Rough figures, taken from calculations and perturbed at random

monoclinic HfO2, nearest-neighbour configuration of the Cu_i defect and Si on the Hf sublattice | approximate HSE06 | position of the 0/-1 level above the VBM: 4.84 eV
crystalline InGaZnO4, with Ga and Zn ordered in rows, complex of one Si atom in place of a host Ga atom and Li on the Zn sublattice at nearest-neighbour separation | approximate HSE06 | binding energy of the neutral pair: 2.63 eV
4H-SiC, complex of a vacant Si site and interstitial H | approximate HSE06 (remark: v_Si–H_i can rearrange into a lower defect; v_Si(-4) may not be converged; v_Si can rearrange into a lower defect) | binding energy at E_F = the conduction band's bottom: 2.86 eV
α-quartz SiO2 (space group P3221), magnesium at a silicon site next to a N_O substitution | approximate HSE06 (remark: Mg_Si–N_O can rearrange into a lower defect; the host may rearrange around Mg_Si(0)) | pair binding energy at total charge 0: 2.62 eV
sapphire (Al2O3), nearest-neighbour configuration of one Cl atom in place of a host O atom and C substituting for O | approximate HSE06 (remark: C_O–Cl_O(+4) may not be converged; the host may rearrange around C_O–Cl_O(+4)) | energy released by the reaction C_O(+3) + Cl_O(+1) → C_O–Cl_O(+4): -0.39 eV
wurtzite GaN (space group P63mc), B-on-Ga substitution paired with a vacancy left by a missing Ga atom at nearest-neighbour distance | approximate HSE06 (remark: B_Ga–v_Ga can rearrange into a lower defect) | thermodynamic -1/-2 level above the valence band: 1.97 eV